* tetragonal Nb4N5 (#87): ML-r2SCAN, quasi-harmonic to first order average linear CTE at room temperature (r2SCAN) 6.6 ×10⁻⁶ K⁻¹
* stannite Cu2BeSnS4, Mg_{Cu} defect, in the growth that favours it most: ML-r2SCAN with HSE06 band edges (remark: further charges may be stable) defect formation energy at mid-gap 0.64 eV
* Hf4InSnB2 (P-6m2), neutral Hf vacancy, Hf-rich: ML-DFT (r2SCAN) ΔE_f 4.25 eV
* amorphous Sn0.8Ba0.2O1.8/InGaP2 insulator-semiconductor interface: ML-r2SCAN with hybrid band edges (remark: a learned potential made the glass; this method failed a lab check) conduction band offset (Sn0.8Ba0.2O1.8 minus InGaP2) -0.77 eV
* non-crystalline Sr-Sc-O (cation ratio Sr:Sc = 55:45): ML-hybrid DFT (HSE06) (remark: a learned potential made the glass) predicted electronic band gap taking tail states into account 4.38 eV
* rhombohedral BaAlC (#166), (0001) surface: ML-DFT (r2SCAN) surface energy 0.37 J/m^2
* Pm-3m MgAg(110)/P63/mmc MgMoN2(0001) interface: ML-r2SCAN+rVV10 (remark: this method failed a lab check) ideal work of separation (W_sep) 1.76 J/m^2
* CaFe6Ge2 (Cmcm), (114) surface: ML-DFT (r2SCAN) work function φ 3.98 eV
* rhombohedral Ir3AsSe7 (#146), (11-20) surface: ML-RPBE H adsorption energy (RPBE) -0.45 eV
* amorphous La53Zr47 oxide: ML-r2SCAN+rVV10 (remark: a learned potential made the glass) tensile modulus 101 GPa
* monoclinic MnGaAu14 (#12), (201) surface: ML-RPBE N adsorption energy (RPBE) 1.84 eV
* Ta4MoC5 (I4/m), (121) surface: ML-DFT (r2SCAN) work function φ 3.72 eV
* CsAg3Te2 (C2/m), (001) surface: ML-DFT (r2SCAN) ionization potential (IP) 2.40 eV
* junction between InxGa1−xAs (x = 0.6875) and InxAl1−xAs (x = 0.6875), (110) orientation, at the in-plane lattice constant of GaAs: ML-HSE06 + SOC (remark: this method failed a lab check) ΔE_c (In0.6875Al0.3125As relative to In0.6875Ga0.3125As) 0.29 eV
* P63/mmc Sr(0001)/Cmcm ZrSi2(001) interface: ML-r2SCAN+rVV10 (remark: this method failed a lab check) ideal work of separation (W_sep) 1.72 J/m^2
* triclinic In3WO7 (#1): ML-r2SCAN+U predicted band gap 1.03 eV
* orthorhombic ZnCdTeSe (#24), temperature: 300: ML-r2SCAN+rVV10 average lattice thermal conductivity κ_L at room temperature without isotope scattering (Boltzmann transport equation, r2SCAN) 4.7 W/(m·K)
* Rh3Ta on amorphous HfO2: ML-DFT (r2SCAN) (remark: a learned potential made the glass; this method failed a lab check) effective gate work function φ_m,eff 4.36 eV
* rhombohedral Ba3Pm3TlSnN2 (#166), (11-20) surface: ML-r2SCAN+rVV10 work function φ 2.09 eV
* tetragonal KMg2AlS4 (#121): ML-DFT (r2SCAN) formation enthalpy -1.54 eV/atom
* hexagonal La2Lu2Te (#194): ML-DFT (r2SCAN) intraband plasma frequency 2.33 eV
* trigonal MgBe2Te3 (#156), temperature: 300: ML-r2SCAN+rVV10 average lattice thermal conductivity κ_L at room temperature without isotope scattering (Boltzmann transport equation, r2SCAN) 22.7 W/(m·K)
* junction between AlAs1−xSbx (x = 0.875) and Cd0.9375Mg0.0625S0.3125Se0.5625Te0.125, (001) orientation, at the in-plane lattice constant of AlAs0.3125Sb0.6875: ML-HSE06 + SOC (remark: this method failed a lab check) ΔE_v (AlAs0.125Sb0.875 relative to Cd0.9375Mg0.0625S0.3125Se0.5625Te0.125) 1.09 eV
* junction between Si1−xGex (x = 0.75) and Si0.65625Ge0.21875Sn0.125, (001) orientation, at the in-plane lattice constant of InP: ML-HSE06 + SOC (remark: this method failed a lab check) ΔE_v (Si0.25Ge0.75 relative to Si0.65625Ge0.21875Sn0.125) 0.21 eV
* cubic Mn (#225), dilute Ge solute: ML-DFT (r2SCAN) heat of solution ΔH_sol from the pure element -0.52 eV
* hexagonal Ru (#194), dilute Sb solute: ML-DFT (r2SCAN) heat of solution ΔH_sol from the pure element 1.01 eV
* monoclinic Y4FeSbTe2 (#10): ML-r2SCAN+rVV10 B_0 62 GPa
* rhombohedral CsCeS2 (#166), (10-17) surface: ML-DFT (r2SCAN) surface energy 0.41 J/m^2
* P-3m1 MgI2(0001)/I4122 CdAs2(100) interface: ML-r2SCAN+rVV10 (remark: this method failed a lab check) ideal work of separation (W_sep) 0.23 J/m^2
* Ti2Ga/BAs(001) interface: ML-DFT (r2SCAN) specific interface energy γ_i 0.69 J/m^2
* monoclinic AuSbS2 (#14): ML-hybrid DFT (HSE06) high-frequency relative permittivity 8.7
* P31c Si3N4(10-10)/Cmcm Zr3AlN(001) interface: ML-r2SCAN+rVV10 (remark: this method failed a lab check) ideal work of separation (W_sep) 3.56 J/m^2